Within ML-r²SCAN+rVV10, YInBiSe4S (P2_1/c, monoclinic) is found to have a specific heat at constant volume at 298 K of 0.252 J g⁻¹ K⁻¹.
Within ML-r²SCAN, Cs2TiF6 (caesium hexafluorotitanate) (P321, trigonal) is found to have a specific heat at constant volume at 298 K of 0.456 J g⁻¹ K⁻¹.
K2B2Te7 (C2/c, monoclinic) was studied in ML-r²SCAN, where its specific heat at constant volume at 298 K equals 0.255 J g⁻¹ K⁻¹.
Within ML-r²SCAN+U, Ca4CuMn2O9 (P1, triclinic) is found to have a specific heat at constant volume at 298 K of 0.651 J g⁻¹ K⁻¹.
Within ML-r²SCAN+U, BaSr3MgCd3O12 (C2/m, monoclinic) is found to have a specific heat at constant volume at 298 K of 0.449 J g⁻¹ K⁻¹.
Ga2Se2S (C2/m, monoclinic) was studied in ML-r²SCAN+rVV10, where its specific heat at constant volume at 298 K equals 0.352 J g⁻¹ K⁻¹.
Ag2MgGeS4 (P1, triclinic) was studied in ML-r²SCAN, where its specific heat at constant volume at 298 K equals 0.412 J g⁻¹ K⁻¹.
Within ML-r²SCAN, Te5Si3 (P6_3/mcm, hexagonal) is found to have a specific heat at constant volume at 298 K of 0.259 J g⁻¹ K⁻¹.
CuMo2Pd2 (P4_132, cubic) was studied in ML-r²SCAN, where its specific heat at constant volume at 298 K equals 0.251 J g⁻¹ K⁻¹.
CuYOTe (P4/nmm, tetragonal) was studied in ML-r²SCAN, where its specific heat at constant volume at 298 K equals 0.306 J g⁻¹ K⁻¹.
Within ML-r²SCAN+rVV10, Ba2CaSe3 (P-3m1) is found to have a specific heat at constant volume at 298 K of 0.263 J g⁻¹ K⁻¹.
Within ML-r²SCAN, CaIn4P4S (R3m, rhombohedral) is found to have a specific heat at constant volume at 298 K of 0.350 J g⁻¹ K⁻¹.
Lu2In2SiO8 (R3, rhombohedral) was studied in ML-r²SCAN, where its specific heat at constant volume at 298 K equals 0.332 J g⁻¹ K⁻¹.
BaCa3Zn4Sn4 (P2/m, monoclinic) was studied in ML-r²SCAN, where its specific heat at constant volume at 298 K equals 0.291 J g⁻¹ K⁻¹.
Hf3Zr3Ir8 (Fm-3m, cubic) was studied in ML-r²SCAN, where its specific heat at constant volume at 298 K equals 0.144 J g⁻¹ K⁻¹.
Within ML-r²SCAN, Ga3Co8CuSi6Ge3 (Imm2) is found to have a specific heat at constant volume at 298 K of 0.410 J g⁻¹ K⁻¹.
Within ML-r²SCAN+rVV10, Mg5TaMoSe3S6 (P-1, triclinic) is found to have a specific heat at constant volume at 298 K of 0.438 J g⁻¹ K⁻¹.
Within ML-r²SCAN, Ra2TeO5 (Pnma, orthorhombic) is found to have a specific heat at constant volume at 298 K of 0.252 J g⁻¹ K⁻¹.
Within ML-r²SCAN, RaYAgO3 (P21/m) is found to have a specific heat at constant volume at 298 K of 0.278 J g⁻¹ K⁻¹.
Within ML-r²SCAN+rVV10, YIn3P3 (I4/mmm, tetragonal) is found to have a specific heat at constant volume at 298 K of 0.310 J g⁻¹ K⁻¹.
Within ML-r²SCAN, Mg8Y5N10I (Imma, orthorhombic) is found to have a specific heat at constant volume at 298 K of 0.522 J g⁻¹ K⁻¹.
Within ML-r²SCAN+rVV10, W2TeSe3 (P-6m2, hexagonal) is found to have a specific heat at constant volume at 298 K of 0.189 J g⁻¹ K⁻¹.
Within ML-r²SCAN+rVV10, MgIn2Te4As2S3 (P-1, triclinic) is found to have a specific heat at constant volume at 298 K of 0.282 J g⁻¹ K⁻¹.
Ag2BiSbSe4 (P2_1, monoclinic) was studied in ML-r²SCAN, where its specific heat at constant volume at 298 K equals 0.228 J g⁻¹ K⁻¹.